| Compound | Theory | Free energy of solute segregation to grain boundaries [eV] |
|---|---|---|
| solid solution of vanadium in iridium at a temperature of 450 K | ML-DFT (r2SCAN) | -0.2 |
| solid solution of oxygen in aluminum at a temperature of 750 K | ML-DFT (r2SCAN) | -0.3 |
| solid solution of arsenic in ruthenium at a temperature of 400 K | ML-DFT (r2SCAN) | -1.0 |
| solid solution of gold in copper at a temperature of 500 K | ML-DFT (r2SCAN) | -0.3 |
| solid solution of bromine in rhodium at a temperature of 800 K | ML-DFT (r2SCAN) | -1.4 |
| solid solution of rhenium in molybdenum at a temperature of 850 K | ML-DFT (r2SCAN) | -0.3 |
| solid solution of mercury in tungsten at a temperature of 500 K | ML-DFT (r2SCAN) | -1.8 |
| solid solution of gold in copper at a temperature of 800 K | ML-DFT (r2SCAN) | -0.3 |
| La in Ag at 600 K | ML-DFT (r2SCAN) | -0.9 |
| solid solution of germanium in copper at a temperature of 550 K | ML-DFT (r2SCAN) | -0.4 |
| solid solution of palladium in tungsten at a temperature of 700 K | ML-DFT (r2SCAN) | -1.5 |
| solid solution of calcium in aluminum at a temperature of 850 K | ML-DFT (r2SCAN) | -1.1 |